# Machine-learning estimates (not simulated directly)

body-centered cubic lithium (110) deposited on hexagonal close-packed osmium (0001) | ML-r²SCAN+rVV10 (remark: this method failed a lab check) | work of separation: 2.72 J/m²
C6H8NO3P in P21, #4 | ML-DFT-HSE06 | predicted band gap: 5.08 eV